Estimates, from a fitted model

# ML-estimated thermal conductivity λ [W m⁻¹ K⁻¹]; ML-estimated modulus of rigidity [GPa]; ML-estimated volume per atom [Å³]
KCl0.95I0.05, 4.01 9 32.0
Ba8SrCd2Si2As10, 0.76 24 30.4
CsZnO, 1.58 13 25.2
NbCu3Se0.06S3.94, 3.84 25 20.4
Ca2EuSbO6, 3.48 69 13.22
Tl3SbSe3, 0.318 6.4 29.5
Ca4OF6, 3.91 46 13.45
Mg2Ge0.19Si0.81, 4.15 48 21.4
Ca3CsBr7, 0.71 7.8 35.4
Sr12In4Sb3P9, 1.21 27 29.0
CsLu3F10, 2.03 34 15.01
Sc0.96Yb0.04BS3, 4.15 27 19.17
Sm2Nd2O7, 2.07 64 14.82
CsAuP4S12, 1.30 7.4 26.5
LaTaS2O (P4/nmm, no. 129), 2.83 51 18.81
ErSi3P4, 8.0 43 19.49
CsBiTe2, 0.57 14 40.3
Li2YGdF8, 3.73 34 12.19
Ca3Ni3Sb4, 18.7 33 22.3
DySbPd, 2.37 46 22.9
Cl3P0.99As0.01, 1.21 3.9 28.8
CaMn4Ge2H2S10, 1.35 21 20.2
W3S9B2, 12.9 31 18.42
Tl0.9In0.8Ge0.2Se2, 0.387 12 28.4
Ag2NaYF6, 0.85 20 14.24
Sc2GeSe, 14.1 50 20.7
Hf3Ni3P4, 6.2 90 14.14
GeNi2Se4, 2.70 30 18.92
TbCu0.9Pd0.1As2, 13.8 40 18.78
CuGeP2, 17.7 37 18.38
B6Sb2Ir21, 11.5 110 13.16